Machine-learning estimates, not calculations

| Formula | Space group | Case | Functional | Remark | Result |
|---|---|---|---|---|---|
| β-Ga2O3 | - | Li substituting for Ga beside a Ga atom occupying an O site | surrogate HSE06 | shallow levels aren't counted | transition level below conduction band (+1/-1) 0.62 eV |
| zinc-blende InP | - | Na_In-Zn_In pair | ML-HSE06 | shallow levels aren't counted | E(-1/-2) − E_VBM 0.53 eV |
| 4H-SiC | - | nearest-neighbour pair of a single Na interstitial and the Co interstitial | surrogate HSE06 | - | binding energy (positive if they attract) (Co_i(+1) + Na_i(+1) → Co_i–Na_i(+2)) -0.21 eV |
| bixbyite Sc2O3 | - | one Cu atom in an interstitial position and Mo on the Sc sublattice on neighbouring sites | ML-HSE06 | shallow levels aren't counted | thermodynamic charge transition level (-1/-2) from the valence band 5.23 eV |
| Cu2O | Pn-3m | interstitial Ti [+4], cuprite | ML-r2SCAN | - | diffusion barrier 1.05 eV |
| α-Al2O3 | - | Ni interstitial and one Cu atom in place of a host Al atom side by side | estimated HSE06 | - | binding energy (positive if they attract) (Cu_Al(-1) + Ni_i(+2) → Cu_Al–Ni_i(+1)) 1.73 eV |
| Hf0.5Zr0.5O2 in hafnia's polar orthorhombic form, with Hf and Zr in alternate (001) planes | - | nearest-neighbor pair of a Sr_Hf substitution and Al in place of one Hf atom | ML-estimated HSE06 | - | binding energy (positive if they attract) (Al_Hf(-1) + Sr_Hf(-2) → Al_Hf–Sr_Hf(-3)) 0.09 eV |
| α-quartz SiO2 | - | extra Cu atom between lattice sites in the first coordination shell of Ca substituting for Si | ML-HSE06 | - | pair binding energy at total charge 0 2.72 eV |